At the ML-r²SCAN level, HgAuNaS3 (space group R3) shows an electronic part of the relative permittivity at the r²SCAN level of 6.61.
According to ML-PBEsol+U, Ni2PdPtO6 (space group R3) has an ion-clamped dielectric constant of 13.8.
At the ML-r²SCAN level, Tl3CaCdTa3O14 (space group R-3m) shows an electronic part of the relative permittivity at the r²SCAN level of 5.88.
At the ML-HSE level, BaErLiS3 (space group C2/m) shows an ion-clamped dielectric constant of 4.94.
At the ML-HSE level, Sr5MgS6 (space group C2/m) shows an ion-clamped dielectric constant of 4.40.
According to ML-HSE, LaBiS3 (space group C2/c) has an ion-clamped dielectric constant of 6.91.
According to ML-r2SCAN+U+rVV10 and HSE06, Sr2VSe4 (space group P21/m) has an ion-clamped dielectric constant of 5.97.
According to ML-HSE, Li4(OH)3F (space group P21/m) has an ion-clamped dielectric constant of 2.03.
At the ML-r2SCAN and r2SCAN+rVV10 level, PbS2 (space group P-3m1) shows an ion-clamped dielectric constant of 10.2.
At the ML-r²SCAN level, PrScSiO5 (space group P-1) shows an electronic part of the relative permittivity at the r²SCAN level of 3.72.
At the ML-HSEsol level, K3GeBS5 (space group P-1) shows an ion-clamped dielectric constant of 3.44.
According to ML-r2SCAN+U and HSE06, CaCrTeO5 (space group C2/c) has an ion-clamped dielectric constant of 3.89.
According to ML-HSE, LaAgO2 (space group I41md) has an ion-clamped dielectric constant of 4.18.
At the ML-HSE level, Cs2Pd(SeO3)2 (space group C2/m) shows an ion-clamped dielectric constant of 3.01.
According to ML-HSE, CsBaTaSe4 (space group Pnma) has an ion-clamped dielectric constant of 4.61.
At the ML-r²SCAN level, SnC3N4H2 (space group Pna21) shows an ion-clamped dielectric constant of 3.51.
At the ML-r²SCAN level, Ag2MgGeO4 (space group C2/m) shows an ion-clamped dielectric constant of 5.17.
At the ML-r²SCAN level, K4(SeO4)Te (space group Cm) shows an electronic part of the relative permittivity at the r²SCAN level of 2.76.
At the ML-HSE level, Mg11V5O16 (space group P-1) shows an ion-clamped dielectric constant of 3.63.
According to ML-HSE, RbHoS2 (space group R-3m) has an ion-clamped dielectric constant of 4.34.
At the ML-r²SCAN level, Li8V3Te4RhO24 (space group P42/mnm) shows an ion-clamped dielectric constant of 4.85.
According to ML-r²SCAN, LiB4O5(OH)3 (space group Pm) has an ion-clamped dielectric constant of 2.39.
At the ML-r²SCAN level, ZnAlPTe (space group P1) shows an electronic part of the relative permittivity at the r²SCAN level of 7.98.
At the ML-r2SCAN and HSE06 level, NaSr3Sm(PO4)3F (space group P-3) shows an ion-clamped dielectric constant of 2.68.